Machine-learning estimates:

We ran ML-r2SCAN+U on Nb1 O8 Ra3 [Cm] and found that its stiffness matrix element C$_{66}$ is 28.4 GPa.

When Bi1 Mg2 O4 [C2/m] is calculated with ML-DFT-r2SCAN, the stiffness matrix element C$_{66}$ is 47.6 GPa.

When Cu4 In4 Zr3 [Immm] is calculated with ML-DFT-r2SCAN, the stiffness matrix element C$_{66}$ is 79.3 GPa.

When Er2 In1 Ir1 [P4/mmm] is calculated with ML-DFT-r2SCAN, the stiffness matrix element C$_{66}$ is 42.1 GPa.

When Cu4 Si4 Tb3 [Immm] is calculated with ML-DFT-r2SCAN, the stiffness matrix element C$_{66}$ is 95.5 GPa.

When SrPdIn2Ge [I4mm] is calculated with ML-DFT-r2SCAN, the stiffness matrix element C$_{66}$ is 30.0 GPa.

When Rb3Ba2Zr2TlS8 [Cm] is calculated with ML-r2SCAN+rVV10, the stiffness matrix element C$_{66}$ is 15.6 GPa.

We ran ML-DFT-r2SCAN on Ag2 Al2 Mg2 Rh3 [C2/m] and found that its stiffness matrix element C$_{66}$ is 71.3 GPa.

We ran ML-r2SCAN+rVV10 on ordered Sn$_4$GeH$_{10}$Se [P$\bar{1}$] and found that its stiffness matrix element C$_{66}$ is 6.0 GPa.

When F8 Na2 Pd1 Ru1 [P$\bar{1}$] is calculated with ML-DFT-r2SCAN, the stiffness matrix element C$_{66}$ is 15.9 GPa.

When As1 Sn3 Te4 [I4/mmm] is calculated with ML-r2SCAN+rVV10, the stiffness matrix element C$_{66}$ is 32.6 GPa.

When CdSn2O3 [Pnma] is calculated with ML-r2SCAN+rVV10, the stiffness matrix element C$_{66}$ is 21.0 GPa.